Predictions of a model fitted to DFT for possibly hypothetical materials.

When amorphous La₀.₅₁Si₀.₄₆Ti₀.₀₃Ox is calculated with an ML model of a learned potential, the mass density ρm is 4.64 g/cm³.
We ran an ML model of a learned potential on amorphous Ge–Sb–S (53 at.% Ge, 19 at.% Sb and 28 at.% S) and found that its mass density ρm is 4.53 g/cm³.
We ran an ML model of a learned potential on amorphous Al94Si6 oxide and found that its mass density ρm is 2.91 g/cm³.
We ran an ML model of a learned potential on amorphous Si59Zr28Sc13 oxide and found that its mass density ρm is 3.15 g/cm³.
When amorphous Ga–As–Se–S (46 at.% Ga, 4 at.% As, 44 at.% Se and 6 at.% S) is calculated with an ML model of a learned potential, the mass density ρm is 4.46 g/cm³.
We ran an ML model of a learned potential on amorphous Si–Sb–Te–S (10 at.% Si, 36 at.% Sb, 6 at.% Te and 48 at.% S) and found that its mass density ρm is 3.86 g/cm³.
We ran an ML model of a learned potential on amorphous As–Sb–S (34 at.% As, 12 at.% Sb and 54 at.% S) and found that its mass density ρm is 3.41 g/cm³.
We ran an ML model of a learned potential on amorphous Sb10As9Se70Te11 and found that its mass density ρm is 4.67 g/cm³.
We ran an ML model of a learned potential on amorphous Ge–Sb–Se (33 at.% Ge, 23 at.% Sb and 44 at.% Se) and found that its mass density ρm is 5.01 g/cm³.
We ran an ML model of a learned potential on amorphous silicon yttrium lanthanum oxynitride (Si₀.₄₆Y₀.₃₇La₀.₁₇O₀.₈₆₅N₀.₅₇₇) and found that its mass density ρm is 4.53 g/cm³.
We ran an ML model of a learned potential on amorphous Si₀.₃₈La₀.₃₄Y₀.₂₈Ox and found that its mass density ρm is 4.71 g/cm³.
When amorphous Ge–Si–Sb–Se (10 at.% Ge, 15 at.% Si, 3 at.% Sb and 72 at.% Se) is calculated with an ML model of a learned potential, the mass density ρm is 3.61 g/cm³.
We ran an ML model of a learned potential on amorphous As37Ta28Al26Y9 oxynitride with 7% N and found that its mass density ρm is 4.91 g/cm³.
When amorphous Al–Sb–Te (17 at.% Al, 7 at.% Sb and 76 at.% Te) is calculated with an ML model of a learned potential, the mass density ρm is 5.36 g/cm³.
When amorphous Si49Mg37Ta14 oxide is calculated with an ML model of a learned potential, the mass density ρm is 3.46 g/cm³.
When amorphous arsenic-sulfur (10 at.% As and 90 at.% S) is calculated with an ML model of a learned potential, the mass density ρm is 2.20 g/cm³.